Machine-learning estimates, not calculations

At the ML-r²SCAN+rVV10 level, a film of tin(100) (I4₁/amd) on scandium monogermanide (010) (Cmcm) shows a work of separation of 1.53 J/m2.
According to ML-r²SCAN+rVV10, the divanadium carbide (110)/titanium(0001) interface (remark: this method has passed no lab check, and failed one on pairs that react) has a work of separation of 4.89 J/m2.
At the ML-r²SCAN+rVV10 level, the diniobium carbide (011̄1)/ruthenium aluminide (110) interface (remark: this method has passed no lab check, and failed one on pairs that react) shows a work of separation of 4.18 J/m2.
At the ML-r²SCAN+rVV10 level, a film of strontium zirconate (010) (Pnma) on lead fluoride (110) (Fm3̄m) shows a work of separation of 1.04 J/m2.
At the ML-r²SCAN+rVV10 level, a film of TmAu(110) (Pm3̄m) on cesium bromide (110) (Pm3̄m) (remark: this method failed a lab check: work of separation) shows a work of separation of 0.6 J/m2.
At the ML-r²SCAN+rVV10 level, Pnma SnS(100) on R-3m LaCuO2(01-12) shows a work of separation of 0.62 J/m2.
According to ML-r²SCAN+rVV10, a film of copper zinc germanium selenide (001) (I4̄2m) on Ba₂ZnO₃(001) (C2/c) has a work of separation of 0.77 J/m2.
At the ML-r²SCAN+rVV10 level, Pm-3m TiRe(111) on I4/mmm Dy2O2Te(103) (remark: this method failed a lab check: work of separation) shows a work of separation of 1.99 J/m2.
At the ML-r²SCAN+rVV10 level, a film of ThRh₃(100) (Pm3̄m) on Ti₄O₅(001) (I4/m) shows a work of separation of 3.78 J/m2.
According to ML-r²SCAN+rVV10, a film of NdPt₂(111) (Fd3̄m) on ZrW₂(111) (Fd3̄m) has a work of separation of 5.03 J/m2.
According to ML-r²SCAN+rVV10, a film of arsenic trisulfide (010) (P2₁/c) on bismuth indate (100) (Pna2₁) has a work of separation of 0.46 J/m2.
At the ML-r²SCAN+rVV10 level, a film of Pt₃Ge₂(100) (Pnma) on cobalt(110) (Fm3̄m) shows a work of separation of 4.04 J/m2.
At the ML-r²SCAN+rVV10 level, a film of ruthenium(101̄1) (P6₃/mmc) on niobium nitride (100) (Fm3̄m) shows a work of separation of 3.69 J/m2.
According to ML-r²SCAN+rVV10, CuPd(110) on Ni2Si(100) (Co2Si structure) (remark: this method has passed no lab check, and failed one on pairs that react) has a work of separation of 3.56 J/m2.
According to ML-r²SCAN+rVV10, Pnma PdGe(011) on P63/mmc Er(10-10) has a work of separation of 3.7 J/m2.
At the ML-r²SCAN+rVV10 level, a film of SrAu₂O₄(110) (I4₁/a) on aluminum tetraoxycarbide (110) (Cmc2₁) shows a work of separation of 1.97 J/m2.
According to ML-r²SCAN+rVV10, a film of platinum(110) (Fm3̄m) on platinum manganese (001) (P4/mmm) has a work of separation of 5.19 J/m2.
At the ML-r²SCAN+rVV10 level, a film of aluminum phosphate (0001) (P3₁21) on zinc metagermanate (0001) (R3̄) shows a work of separation of 1.9 J/m2.
According to ML-r²SCAN+rVV10, Pm-3m Ni3Si(110) on R-3m KHoS2(10-14) (remark: this method failed a lab check: work of separation) has a work of separation of 1.75 J/m2.
According to ML-r²SCAN+rVV10, Pmc21 AlGaN2(010) [wurtzite (10-10)] on I41/a BaAu2O4(100) has a work of separation of 2.09 J/m2.
According to ML-r²SCAN+rVV10, a film of VRh₃(110) (Pm3̄m) on gadolinium orthogallate (100) (Pnma) (remark: this method failed a lab check: work of separation) has a work of separation of 2.9 J/m2.
According to ML-r²SCAN+rVV10, a film of zinc tin arsenide (100) (I4̄2d) on lanthanum oxychloride (001) (P4/nmm) has a work of separation of 0.35 J/m2.
According to ML-r²SCAN+rVV10, a film of Hf₃Al₃C₅(0001) (P6₃/mmc) on tungsten carbide (101̄1) (P6̄m2) has a work of separation of 3.12 J/m2.
At the ML-r²SCAN+rVV10 level, P-62m Pd2Ge(10-10) on P-62m Pd2Si(10-10) shows a work of separation of 4.05 J/m2.
According to ML-r²SCAN+rVV10, R-3c InF3(10-14) on Pnma YCrO3(100) has a work of separation of 2.53 J/m2.
According to ML-r²SCAN+rVV10, the lithium fluoride (110)/palladium(001) interface (remark: this method failed a lab check: a work of adhesion's change between two substrates) has a work of separation of 0.64 J/m2.
At the ML-r²SCAN+rVV10 level, the barium fluoride (111)/gallium(010) interface (remark: this method failed a lab check: a work of adhesion's change between two substrates) shows a work of separation of 0.42 J/m2.
At the ML-r²SCAN+rVV10 level, a film of ZrW₂(111) (Fd3̄m) on distrontium silicide (100) (Pnma) (remark: this method failed a lab check: work of separation) shows a work of separation of 2.05 J/m2.
At the ML-r²SCAN+rVV10 level, a film of nickel monoaluminide (110) (Pm3̄m) on tantalum hemicarbide (101̄0) (P3̄m1) shows a work of separation of 4.32 J/m2.
According to ML-r²SCAN+rVV10, Immm Ti3B4(001) on Cmcm TiSi2(010) has a work of separation of 3.43 J/m2.
According to ML-r²SCAN+rVV10, a film of thorium disulfide (001) (Pnma) on cadmium selenide (112̄0) (P6₃mc) has a work of separation of 0.53 J/m2.
According to ML-r²SCAN+rVV10, a film of B₁₃C₂(011̄5) (R3̄m) on rhenium(101̄0) (P6₃/mmc) has a work of separation of 5.36 J/m2.